Crystal & Symmetry & Functional & Average electron effective mass [m₀] \\
\hline
Rb₄(PO₄)(OH) & #62 & ML-r2SCAN meta-GGA & 0.49 \\
K₂Mn₆V₂Fe₄O₁₇ & #147 & ML-r²SCAN+U & 5.8 \\
Cs₃Rb₆TlBr₁₀ & #1 & ML-r²SCAN+rVV10 & 1.61 \\
MgZn₇Te₈ & #216 & ML-r²SCAN, without spin-orbit coupling, over all directions & 0.128 \\